A missing fluorine atom (VF) in C<sub>3</sub>AsN<sub>3</sub>F<sub>8</sub> (C2/c, No. 15) was studied in ML-DD-RSH-CAM (remark: further charges may be stable), where its charge-state transition level (0/1-) referenced to the VBM equals 7.0 eV. Potassium at the beryllium position (KBe) in BaBeSiO<sub>4</sub> (Cm, No. 8) was studied in ML-HSE06 hybrid DFT (remark: further charges may be stable), where its charge-state transition level (0/1-) referenced to the VBM equals 1.1 eV.